Machine-learning estimates for possibly hypothetical materials (not calculations).

Ga2MgF8 [C2/m]
functional: ML-r2SCAN+U
remark: without LO-TO splitting
top optical phonon: 661 cm-1